# Learned estimates of DFT results for materials that may not exist (not simulated directly)

GaGeSe in R3̄m, no. 166 | ML-r2SCAN + SOC | valence-band spin-splitting coefficient α: 0.0000 eV Å